# Predictions of a model fitted to DFT for known or invented materials

ML-r²SCAN with HSE06 band edges predicts that Se vacancy in Gd4Si2O7Se3 [I41/amd] (remark: further charges may be stable) has a (0/+1) CTL above the VBM of 2.79 eV.